Output of a DFT surrogate (not first-principles results).

compound; symmetry; system; functional; remark; result
orthorhombic Cs₂PdTe₂; Immm, no. 71; -; ML-r²SCAN+rVV10 shifted to the HSE06 gap; -; efficiency of an ideal solar cell 0.5 μm thick by direct absorption 10 %
orthorhombic TaZn₁₀AsOs₃W₁₂; Pmm2, no. 25; -; ML-DFT-r2SCAN; -; interband ε2 (0.75 eV) 47
tetragonal Nb₈Mo; I4/mmm, no. 139; -; ML-DFT-r2SCAN; -; universal anisotropy index 6
K2SrTa6F18; R-3; -; ML-DFT-r2SCAN; -; cohesive energy 5.6 eV/atom
La3Si5; Fdd2; -; ML-DFT-r2SCAN; -; reflectance (450 nm) 46 %
face-centered cubic Pd(100) on top of tetragonal MgF₂(110); -; -; ML-r²SCAN+rVV10 with HSE06 band edges; this method failed a lab check; hole barrier 6.4 eV
triclinic KCuVF₇; P1̄, no. 2; -; ML-r²SCAN+U shifted to the HSE06 gap; -; refractive index at long wavelengths 1.6
orthorhombic Mn₂Ge₂S₅O; Pmc2₁, no. 26; at 300 K; ML-r²SCAN+rVV10; -; frequency below which heat is carried (50%) 46 cm-1
rhombohedral Ni₃ZnGe₆; R3̄m, no. 166; -; ML-DFT-r2SCAN; -; width of hyperbolic range 0.00 eV
Cr3V5O12; I213; (111) surface, from the bulk band edges; ML-r²SCAN+U; -; electron affinity 4.0 eV
ZrSc8In7Si3Ge4; Immm; -; ML-DFT-r2SCAN; -; unscreened plasma energy of free electrons 2.7 eV
triclinic FeV(As₂O₇)₂; P1, no. 1; -; ML-r²SCAN+U shifted to the HSE06 gap; -; refractive index at 589 nm 2.1